Machine-learning estimates, not calculations

m-HfO2, O–Cr defect pair (O_i–Cr_i); ML-DFT-HSE06 (remark: shallow levels aren't counted); (+4/+3) defect level above the top of the valence band 1.13 eV